Estimates, from a fitted model

Each compound, then its ML-estimated enthalpy of formation from the elements [eV per atom]
BaSb6TeSe6S7 = -0.41
ScH = -0.61
ScAs3O9 = -1.9
hafnium germanide Hf6Ge5 = -0.79
PO2 = -2.2
Ta-Zn compound TaZn3 = -0.13
H4W4 = 0.12
HfGe3S5 = -0.79
yttrium silicide Y3Si = -0.55
IBrO3 = -0.24
Na2Ti4CuS10 = -1.4
HSbS2 = -0.20
La-Mn compound LaMn2 = -0.03
Hf-Pb compound Hf5Pb3 = -0.36
La3Zr5Sn7 = -0.76
Ce2SeO2 = -3.4
Fe-Cu compound FeCu3 = 0.08
Eu-Tl compound EuTl = -0.55
Na10Cd3Re2Se3O21 = -1.7
IF3 = -1.3
sodium scandium bismuth chloride Na3ScBi2Cl12 = -1.6
sodium gallium hydride Na3GaH6 = -0.18
Lu-Mg-Mn-Sn compound LuMgMn6Sn10 = -0.17
V-Cu compound VCu2 = 0.06
bismuth iridium oxide Bi6IrO11 = -1.2
GaOCl = -1.9
lithium magnesium rhenium hydride Li2MgReH8 = -0.28
magnesium selenide Mg3Se5 = -1.1
gold silicide AuSi = -0.05
Y-Al-Ni compound YAlNi2 = -0.54
strontium gallium sulfide Sr5Ga6S14 = -1.6
Nb-Al-Cu compound NbAl1.63Cu0.37 = -0.45